Estimates, from a fitted model

# ML-estimated direct gap [eV]; ML-estimated static dielectric constant
Cs3N = 1.08, 11
Ge4TeO3 = 1.49, 21
Al4SiSn4 = 1.00, 31
HoSrNaSe3 = 3.33, 12
Be3As3Co = 0.82, 18
PdRb2N2 = 1.87, 9
Cd0.97Cu0.03O = 2.09, 18
Ga0.08In1.92Te3 = 1.22, 15
Mo2CrSr7O16 = 3.27, 13
Al4GeC4 = 2.87, 14
CuNdSrSe3 = 2.18, 14
HoSeI = 3.12, 10
Zr0.63Ru0.37O2 = 1.26, 24
NdRe3Cs6Se15 = 1.55, 9
Mn8P6O25 = 4.11, 9
CuYSrSe3 = 2.27, 13
SrGe2Se3 = 1.58, 21
La1.22Bi0.78S3 (C2/m, no. 12) = 1.73, 40
RuSn3P3 (Cm) = 1.01, 27
Al4SiO4 = 3.85, 8
Nb2Eu3Br6O5 = 2.08, 11
SnCa2C2 = 1.68, 15
SrErAgO3 = 3.75, 14
GeS0.1O0.9 = 2.80, 13